RbFeTeO5 (space group P-1) by ML-DFT (r2SCAN) => distance to the next conduction band 0.94 eV